Estimates for ideal, clean interfaces

We ran ML-predicted r²SCAN+rVV10 on tetragonal PdHg(101) grown on trigonal MgBr2(0001) (remark: this method failed a lab check: work of separation) and found that its work per unit area to separate the interface into two free surfaces is 0.29 J/m². We ran ML-predicted r²SCAN+rVV10 on cubic Laves phase HfMo2(110) grown on hexagonal Mo2GaC(0001) and found that its work per unit area to separate the interface into two free surfaces is 5.13 J/m². When rhombohedral Ba3As2O8(01-12) grown on orthorhombic LaFeO3(100) is calculated with ML-predicted r²SCAN+rVV10, the work per unit area to separate the interface into two free surfaces is 1.36 J/m². We ran ML-predicted r²SCAN+rVV10 on P6/mmm Li3N(11-20) on Fm-3m TbN(100) and found that its work per unit area to separate the interface into two free surfaces is 1.45 J/m².